Properties predicted by machine learning for possibly hypothetical materials:

ML-r2SCAN+rVV10 predicts that FrCdP (P4/nmm, no. 129) has a predicted energy band gap of 0.6 eV.